Machine-learning estimates, not calculations

With surrogate r2SCAN+rVV10, we obtain for cubic ZnSe(110) with a bcc Na(110) overlayer (remark: this method failed a lab check: work of separation) a W_sep of 0.7 J m-2. With surrogate r2SCAN+rVV10, we obtain for tetragonal MgF2(110) with a fcc Th(100) overlayer (remark: this method failed a lab check: work of separation) a W_sep of 0.8 J m-2.